# A fitted model's guesses for real and hypothetical materials

We ran ML-DFT (r2SCAN) on AuAlCr4S8 (space group F-43m) (at 300 K) and found that its median free path ℓ of the phonons that carry heat is 17.5 nm.
When In0.625Ga0.375As0.75Sb0.25/InAs0.6875P0.3125 on InAs0.5P0.5(001) is calculated with ML-HSE06 + SOC, the predicted E_g(second layer) is 0.617 eV.
We ran ML-DFT (r2SCAN) on Zr2WRu5Si2 (space group P4/mbm, #127) and found that its density is 10.2 g/cc.
We ran ML-r2SCAN+U on ordered Ba0.5Sr0.5SeO3 (space group R-3, #148) and found that its Young's modulus is 49.5 GPa.